Estimated by a model fitted to DFT

Formula & Method & Remark & W_sep [J m⁻²] \\
\hline
rhombohedral Ni3S2(10-11) on a hexagonal WSe2(0001) substrate & ML-predicted r2SCAN+rVV10 & this method failed a lab check: work of separation & 0.45 \\
tetragonal Nb3Si(100) on a W(100) (Pm-3n) substrate & ML-predicted r2SCAN+rVV10 & - & 5.74 \\
cubic HfRu(110) on a hexagonal Sm(0001) substrate & ML-predicted r2SCAN+rVV10 & - & 3.14 \\
Cmcm YGe3(010) on C2/m Sb2AsS2(20-1) & ML-predicted r2SCAN+rVV10 & this method failed a lab check: work of separation & 1.57 \\
hexagonal Mo2GaC(10-10) on a cubic TiRe(110) substrate & ML-predicted r2SCAN+rVV10 & - & 4.14 \\
hexagonal LaCu2(10-11) on an orthorhombic Bi2TeO6(010) substrate & ML-predicted r2SCAN+rVV10 & this method failed a lab check: work of separation & 3.07 \\
monoclinic Pt5Se4(001) on a cubic PtSn2(110) substrate & ML-predicted r2SCAN+rVV10 & - & 1.3 \\
tetragonal FeNi(001) on a hexagonal MoTe2(0001) substrate & ML-predicted r2SCAN+rVV10 & this method failed a lab check: work of separation & 1.21 \\
cubic BaNbO3(100) on a cubic LaH2(111) substrate & ML-predicted r2SCAN+rVV10 & - & 1.46 \\
cubic NiAl(110) on a cubic LaMg(100) substrate & ML-predicted r2SCAN+rVV10 & - & 2.34 \\
cubic Li(110) on a tetragonal Ca4Bi2O(001) substrate & ML-predicted r2SCAN+rVV10 & this method failed a lab check: work of separation & 0.66 \\
cubic LaSn3(111) on a cubic NiSi2(111) substrate & ML-predicted r2SCAN+rVV10 & - & 1.73 \\